Neural-network predictions for known or invented materials (not calculations)

We ran ML-r2SCAN meta-GGA on Dy₂PdGeO₆ in C2/c and found that its energy of formation is -2.62 eV/atom.

We ran ML-DFT (PBEsol) on SrCu₅Ge₂ in Immm and found that its energy of formation is -0.18 eV/atom.

We ran ML-r2SCAN meta-GGA on Rb5UO6 in C2/m and found that its energy of formation is -2.21 eV/atom.

When YRhW₃Se₁₂ in R3 is calculated with ML-HSE06+D3, the energy of formation is -0.60 eV/atom.